Surrogate-model predictions

film of Nb3Pt(110) on Pd(111) | ML-estimated r²SCAN+rVV10 | work of separation 5.05 J/m²
film of AlGaN2(100) [wurtzite (11-20)] on Bi2TeO5(100) | ML-estimated r²SCAN+rVV10 | work of separation 1.12 J/m²
film of BiTaO4(010) on Mg2Sn(111) | ML-estimated r²SCAN+rVV10 | work of separation 1.27 J/m²
I4/mmm NbGa3(001) on Fd-3m CoAl2O4(100) | ML-estimated r²SCAN+rVV10 (remark: this method failed a lab check: work of separation) | work of separation 1.43 J/m²
film of hexagonal C(0001) on ScSi(001) | ML-estimated r²SCAN+rVV10 | work of separation 0.42 J/m²
film of Nb3Te(100) on Nb3Pt(110) | ML-estimated r²SCAN+rVV10 | work of separation 4.53 J/m²
film of TaAs(101) on CuInO2(01-12) | ML-estimated r²SCAN+rVV10 (remark: this method failed a lab check: work of separation) | work of separation 2.26 J/m²
film of TiSi2(111) [Fddd] on HfGe2(010) | ML-estimated r²SCAN+rVV10 | work of separation 2.55 J/m²
Ag(111)/4H-type SiC(11−20) stack | ML-estimated r²SCAN+rVV10 (remark: this method failed its lab check) | work of separation 1.9 J/m²
film of Bi2Ir2O7(110) on GeS(001) | ML-estimated r²SCAN+rVV10 (remark: this method failed a lab check: work of separation) | work of separation 1.09 J/m²
film of PtCoO2(01-12) on PdSe2(001) | ML-estimated r²SCAN+rVV10 (remark: this method failed a lab check: work of separation) | work of separation 0.98 J/m²
Ca(001)/N-terminated tungsten carbide-type TaN(10−12) stack | ML-estimated r²SCAN+rVV10 (remark: this method has passed no lab check, and failed one on pairs that react) | work of separation 2.78 J/m²